Surrogate-model predictions

ZrO2 in P42/nmc, Ni migration by the interstitial mechanism, tetragonal, charge +2 | ML-r2SCAN | migration barrier 2.04 eV
SiC in P63mc, Ti migration by the vacancy mechanism, 4H, on C's site, paired with a vacancy of C, charge -2 | ML-r2SCAN | migration barrier 4.08 eV
zinc-blende BN, interstitial Re diffusion, charge state +1 | estimated r2SCAN | migration barrier 2.34 eV
Al2O3 in C2/m, Ta migration by the interstitial mechanism, θ-phase, charge +2 | ML-r2SCAN | migration barrier 1.42 eV
LiTaO3 in R3c, N migration by the vacancy mechanism, rhombohedral, on O's site, paired with a vacancy of O, charge -1 | surrogate r2SCAN | migration barrier 3.33 eV
β-Si$_3$N$_4$, interstitial B diffusion, charge state +3 | ML-estimated r2SCAN | migration barrier 0.63 eV
diamond-cubic C, interstitial Al diffusion, charge state -1 | ML-predicted r2SCAN | migration barrier 3.3 eV
wurtzite BeO, interstitial Pt diffusion, charge state +2 | ML-estimated HSE06 | migration barrier 1.43 eV
rutile GeO$_2$, interstitial B diffusion, charge state +3 | ML-r2SCAN | migration barrier 0.97 eV
garnet Y$_3$Al$_5$O$_{12}$, interstitial Ca diffusion, charge state +2 | ML-estimated r2SCAN | migration barrier 0.89 eV
zinc-blende ZnTe, interstitial In diffusion, charge state +3 | ML-HSE06 | migration barrier 1.25 eV
monoclinic HfO$_2$, interstitial Se diffusion, charge state +6 | estimated HSE06 | migration barrier 2.8 eV